These calculated values have been blurred a little, so none is exact

With approximate HSE06, we obtain for a complex of Ge at a Zr site and Mg in place of one Zr atom in monoclinic ZrO2 (remark: the host may rearrange around Ge_Zr–Mg_Zr(0)) a binding energy, neutral complex from neutral partners of 1.06 eV.

With approximate HSE06, we obtain for Mg at a site normally held by C directly beside B on the C sublattice in cubic diamond (C) an association energy for B_C(-1) + Mg_C(+1) → B_C–Mg_C(0) of 2.15 eV.

Calculations on the first-neighbour pair formed by a vacant Al site and F occupying one O site in α-Al2O3 with approximate HSE06 (remark: v_Al can rearrange into a lower defect) yield a binding energy (positive if they attract) (F_O(+1) + v_Al(-1) → F_O–v_Al(0)) of 1.23 eV.

Calculations on the B_Si substitutional defect with O at a site normally held by C as its nearest neighbour in 4H-SiC [P63mc] with approximate HSE06 yield a charge-conserving binding energy for B_Si(-1) + O_C(+1) → B_Si–O_C(0) of 1.8 eV.

With approximate HSE06, we obtain for the nearest-neighbour configuration of a single Li interstitial and one Al atom in place of a host Ga atom in wurtzite GaN a neutral-state association energy of -0.12 eV.

Calculations on a single Cl atom replacing S next to the H_i defect in zinc-blende ZnS with approximate HSE06 yield a binding energy (positive if they attract) (Fermi level at mid-gap) of -0.06 eV.

With approximate HSE06, we obtain for interstitial Li as a nearest neighbour of C on the O sublattice in β-Ga2O3 a defect-pair binding energy for C_O(-2) + Li_i(+1) → C_O–Li_i(-1) of 0.98 eV.

Calculations on the S_N-Ti_Al pair in wurtzite AlN [P63mc] with approximate HSE06 yield a binding energy of the +2 complex of -0.14 eV.

With approximate HSE06, we obtain for a nearest-neighbor pair of N on the O site and substitutional Ge on the Y sublattice in cubic Y2O3 [Ia-3] (remark: Ge_Y–N_O(+5) may not be converged) a binding energy (Fermi level at the host's own trapped hole's level) of 0.07 eV.

Calculations on Sr substituting for Hf in the first coordination shell of N occupying one O site in monoclinic HfO2 with approximate HSE06 (remark: the host may rearrange around N_O(+3); the host may rearrange around Sr_Hf(0)) yield a binding energy (positive if they attract) (N_O(+3) + Sr_Hf(0) → N_O–Sr_Hf(+3)) of 3.01 eV.

Calculations on the nearest-neighbour configuration of O at an interstitial site and Hf at a site normally held by Si in α-quartz SiO2 with approximate HSE06 yield a binding energy (positive if they attract) (Hf_Si(0) + O_i(-2) → Hf_Si–O_i(-2)) of 1.08 eV.

Calculations on a vacancy left by a missing W atom paired with the N_Se substitutional defect at nearest-neighbour distance in 2H-WSe2 [P63/mmc] with approximate HSE06 yield an energy released by the reaction N_Se(-1) + v_W(0) → N_Se–v_W(-1) of -0.19 eV.

With approximate HSE06, we obtain for Si on As's site next to a vacancy of As in zinc-blende BAs (remark: Si_As–v_As(-2) can rearrange into a lower defect; v_As(-1) can rearrange into a lower defect) a binding energy associated with Si_As(-1) + v_As(-1) → Si_As–v_As(-2) of -0.26 eV.

Calculations on substitutional Ti on the Hf site and the V_Hf defect on neighbouring sites in hafnon, HfSiO4 with approximate HSE06 yield an energy gain upon Ti_Hf(0) + v_Hf(-2) → Ti_Hf–v_Hf(-2) of 0.53 eV.

With approximate HSE06, we obtain for the B_Si-Fe_i pair in diamond cubic Si [Fd-3m] a fixed-charge binding energy (q = +1) of 0.66 eV.

Calculations on substitutional tantalum on the hafnium sublattice next to interstitial oxygen in HfZrO4 [Pc] (an ordered alloy) with approximate HSE06 (remark: the host may rearrange around Ta_Hf–O_i(-4); some electrons of Ta_Hf–O_i(-4) may be the host's own) yield an energy released by the reaction Ta_Hf(-2) + O_i(-2) → Ta_Hf–O_i(-4) of -0.34 eV.

Calculations on C on N's site next to Ge on Si's site in β-Si3N4 with approximate HSE06 yield a stabilization energy of the pair in C_N(-1) + Ge_Si(0) → C_N–Ge_Si(-1) of -0.31 eV.

Calculations on Re on the W sublattice with a single S vacancy as its nearest neighbour in 2H-WS2 [P63/mmc] with approximate HSE06 (remark: the donor level of Re_W is probably too deep) yield a binding energy (positive if they attract) (Re_W(+1) + v_S(0) → Re_W–v_S(+1)) of -0.06 eV.

Calculations on the La vacancy beside Zr on the La site in hexagonal La2O3 with approximate HSE06 yield a complex binding energy for total charge -2 of 0.66 eV.

With approximate HSE06, we obtain for Ga on Sn's site next to Zn on Sn's site in rutile SnO2 [P42/mnm] (remark: the host may rearrange around Ga_Sn–Zn_Sn(0)) a binding energy, neutral complex from neutral partners of 1.69 eV.

Calculations on C on As's site next to Ga on As's site in zinc-blende GaAs [F-43m] with approximate HSE06 yield a binding energy (positive if they attract) (C_As(-1) + Ga_As(-2) → C_As–Ga_As(-3)) of -0.37 eV.

Calculations on an empty As lattice site directly beside a vacancy left by a missing Ga atom in In0.5Ga0.5As, with In and Ga in alternate (001) planes (the real alloy is mostly random) with approximate HSE06 (remark: v_Ga can rearrange into a lower defect) yield a complex binding energy with E_F at the conduction band's bottom of 1.57 eV.

Calculations on a vacant Te site paired with a missing Zn atom in ZnTe [F-43m] with approximate HSE06 (remark: v_Te can rearrange into a lower defect) yield a binding energy, neutral complex from neutral partners of 3.59 eV.

Calculations on the Cl_S-H_i complex in 2H-MoS2 [P63/mmc] with approximate HSE06 yield a binding energy (positive if they attract) (Cl_S(0) + H_i(0) → Cl_S–H_i(0)) of 0.74 eV.

With approximate HSE06, we obtain for a vacant Sb site directly beside Be on the Ga sublattice in zinc-blende GaSb (remark: the host may rearrange around Be_Ga–v_Sb(-2); v_Sb(-1) can rearrange into a lower defect; v_Sb can rearrange into a lower defect) a pair binding energy at total charge -2 of 0.35 eV.

With approximate HSE06, we obtain for the In_Ge-V_Ge complex in alpha-Ge a binding energy of the 0 complex of 1.56 eV.

Calculations on N substituting for O as a nearest neighbour of substitutional Ti on the In site in bixbyite In2O3 with approximate HSE06 (remark: N_O–Ti_In(+5) may not be converged) yield a pair binding energy at total charge +5 of -1.14 eV.

With approximate HSE06, we obtain for an empty Ti lattice site in the first coordination shell of the La_Sr substitutional defect in tetragonal SrTiO3 (remark: sensitive to the host's soft mode; the perfect host can distort, which the reference lacks; the host may rearrange around La_Sr–v_Ti(0); La_Sr–v_Ti can rearrange into a lower defect; the host may rearrange around v_Ti(0); v_Ti can rearrange into a lower defect) a neutral-state association energy of 2.13 eV.

With approximate HSE06, we obtain for a complex of F replacing an O atom and a H interstitial in alpha-SnO an equilibrium binding energy at mid-gap of -0.01 eV.